| crystal | symmetry | system | method | ΔEf [eV] |
|---|---|---|---|---|
| Ba₃Y₂Se₆ | R3̄m, #166 | neutral V_Se center, Se-rich | ML-HSE06+D3 | 4.54 |
| AuIrTe₄ | P2/m, #10 | neutral V_Ir center, Ir-rich | ML-r2SCAN meta-GGA | 2.37 |